Machine-learning estimates, not calculations

According to ML-predicted hybrid DFT (HSE06), a Fe–Zn defect pair (Fe_Sn–Zn_Sn) in rutile tin dioxide (P4_2/mnm) (remark: shallow levels aren't counted) has a double acceptor level (2−/−) above Ev of 1.96 eV. According to ML-predicted hybrid DFT (HSE06), La on Zr's site next to interstitial Li in monoclinic ZrO2 (P21/c) (remark: shallow levels aren't counted) has a donor level (0/+) above Ev of 0.6 eV.